Learned estimates of DFT results for materials that may not exist (not first-principles results).

- amorphous SiO2/HfO2 with a mixed-oxide dipole layer (75% Sn, 25% Li): ML-r²SCAN (remark: a learned potential made the glass; this method failed a lab check; the HfO2 is largely crystalline) threshold voltage shift -0.269 V
- tetragonal IrSF (P42mc): ML-r2SCAN+rVV10 hole effective mass 0.75 mₑ
- P21/c ZrO2(11-1)/Cmcm Al2TiO5(010): ML-r2SCAN+rVV10 with HSE06 band edges valence band lineup (ZrO2 measured from Al2TiO5) 0.45 eV
- monolayer PdSe2 on Ag(100): ML-r2SCAN+rVV10 with HSE06 band edges (remark: this method failed a lab check) n-SBH 0.68 eV
- triclinic GdIn3Ga6O15 (P-1), N(O) defect: ML-HSE (remark: further charges may be stable) (0/−) thermodynamic transition level above the valence band edge 1.75 eV
- La3P5O12 (I-43m): ML-r²SCAN average electron effective mass 6.8 mₑ
- rhombohedral Ni2As3 (R-3c), (11-26) surface: ML-GGA-PBEsol workfunction 4.82 eV
- orthorhombic Y6CoNi (Pmc21), (010) surface: ML-r²SCAN DFT-r2SCAN adsorption energy of atomic chlorine -3.45 eV
- orthorhombic Ca2Fe2Sn2O9 (Pbcn): ML-r²SCAN (remark: without LO-TO splitting) top zone-centre optical mode 741 1/cm
- monoclinic ordered Sr0.8Ca1.2CrO5 (C2/m): ML-HSE predicted band gap 2.47 eV
- GdIrAl4 (Cmcm): ML-GGA-PBEsol room-temperature resistivity 28.8 μΩ·cm
- NaNbO3/Ba0.5Sr0.5Zr0.25Hf0.75O3 on PbTiO3(001): an ML model of a dielectric-dependent hybrid with spin–orbit coupling (remark: this method failed a lab check) valence band lineup (NaNbO3 measured from Ba0.5Sr0.5Zr0.25Hf0.75O3) 0.33 eV
- orthorhombic Ba4MgSe5 (Immm): ML-r2SCAN+U K0 39.7 GPa
- Mg2Cd2TeSe3 (C2), (20-1) surface: ML-r2SCAN+rVV10 surface formation energy 0.53 J/m²
- tetragonal Y2NbIr4Ge3 (P-4m2): ML-r²SCAN ωp 2.53 eV
- C2/m Ni3Sn4(100)/P21/m ZrSe3(001) Schottky contact: ML-r2SCAN+rVV10 with HSE06 band edges (remark: this method failed a lab check) n-SBH 0.21 eV
- Mg3HgTe4 (I-42m): ML-r²SCAN shear modulus 13.7 GPa
- amorphous Ca0.6Zr0.4O1.4/4H-SiC interface: ML-r2SCAN with hybrid band edges (remark: a learned potential made the glass; this method failed a lab check) conduction band lineup (Ca0.6Zr0.4O1.4 measured from 4H-SiC) 0.00 eV
- orthorhombic EuTa2WS6 (Amm2): ML-r²SCAN hole effective mass 2.46 mₑ
- cubic chromium monogermanide (P213): ML-r²SCAN average linear thermal expansivity at T = 300 K 23.0 10⁻⁶/K
- monoclinic Hf5InN6 (C2/m), (001) surface: ML-r²SCAN workfunction 3.83 eV
- In0.0625Ga0.9375As0.9375P0.0625–In0.1875Al0.8125As0.5625Sb0.4375 heterointerface, (110) orientation, at the in-plane lattice constant of GaAs: ML-HSE06 with spin–orbit coupling (remark: this method failed a lab check) conduction band lineup (In0.1875Al0.8125As0.5625Sb0.4375 measured from In0.0625Ga0.9375As0.9375P0.0625) -0.06 eV
- orthorhombic Cu2NiSiS4 (Fmm2), (011) surface: ML-r²SCAN workfunction 5.61 eV
- hexagonal scandium digermanide (P6222), V(Ge) (q = 0) defect, Ge-rich chemical potentials: ML-r²SCAN energy of formation 0.84 eV
- orthorhombic Er2NiSn6 (Cmmm), (010) surface: ML-r²SCAN surface formation energy 0.94 J/m²
- hexagonal CaNi3Zn2 (P6/mmm): ML-r²SCAN shear modulus 59 GPa
- PaTiO4Cl (C2/m), neutral O vacancy, O-rich: ML-r²SCAN energy of formation 5.35 eV
- non-crystalline Al0.82Si0.1Hf0.08O1.59: ML-r2SCAN+rVV10 (remark: a learned potential made the glass) formation energy E_f -3.24 eV atom⁻¹
- triclinic PtAuF6 (P-1), (10-1) surface, from the bulk band edges: ML-HSE ionisation energy 9.19 eV
- Y4MgAg3 (I-4): ML-r²SCAN ωp 2.48 eV
- R-3m B(10-11) covered by F-43m CdS(110): ML-r2SCAN+rVV10 (remark: this method failed a lab check) interfacial work of separation 1.91 J/m²
- non-crystalline Ga28Se45Te27: ML-r2SCAN with HSE06's shift (remark: a learned potential made the glass; this method failed a lab check) predicted band gap energy by the Tauc method 1.02 eV